Neural-network predictions for possibly hypothetical materials (not calculations):

| Crystal | Symmetry | Theory | Predicted band gap [eV] |
|---|---|---|---|
| AlScBa2S5 | No. 36 | ML-HSE06 hybrid DFT | 2.94 |
| Sr2O4 | No. 63 | ML-HSE06 hybrid DFT | 4.36 |
| Cs3Rb4As4At3Pb4 | No. 202 | ML-HSE06 hybrid DFT | 1.40 |
| K2Ag2NpTe4 | C2/m | ML-HSE06 hybrid DFT | 0.76 |
| Mo2La5O12 | No. 12 | ML-HSE06 hybrid DFT | 1.41 |
| C13H11BrF3NO4 | No. 2 | ML-HSE06 hybrid DFT | 3.93 |
| V3PCl4O12 | No. 121 | ML-HSE06+D3 | 2.82 |
| Mg7Zn7Ni2O16 | R-3c | ML-HSE06 hybrid DFT | 4.01 |
| EuAl2Te4 | P4/nbm | ML-HSE06 hybrid DFT | 1.83 |
| ordered Rb0.25K0.75Cl | No. 65 | ML-HSE06 hybrid DFT | 6.48 |
| MoYNi2O6 | No. 12 | ML-HSE06 hybrid DFT | 1.83 |
| Ga4Ca3O12 | No. 229 | ML-HSE06 hybrid DFT | 2.43 |
| KNa7Te8Pd4 | No. 36 | ML-DD-r2SCANH with spin-orbit coupling | 1.10 |
| Ni2S | No. 15 | ML-HSE06 hybrid DFT | 0.00 |
| Sc4Ga2SnSb3Pd2 | No. 2 | ML-HSE06 hybrid DFT | 0.00 |
| Na2Sr3Cl8 | No. 166 | ML-HSE06 hybrid DFT | 6.45 |
| Al2KAgS4 | No. 82 | ML-HSE06 hybrid DFT | 3.70 |
| In2LuRb2CsO8 | No. 164 | ML-G0W0 with spin-orbit coupling | 4.49 |
| Nb3Li2O6 | No. 193 | ML-HSE06 hybrid DFT | 0.00 |
| CeCsS2 | No. 166 | ML-G0W0 with spin-orbit coupling | 2.36 |
| SnCuTh | No. 186 | ML-HSE06 hybrid DFT | 0.00 |
| MoAs4WO12 | No. 2 | ML-HSE06 hybrid DFT | 3.02 |
| Cd2SiS4 | No. 82 | ML-HSE06 hybrid DFT | 3.17 |
| Mo2TiBe3N6 | No. 156 | ML-HSE06 hybrid DFT | 1.28 |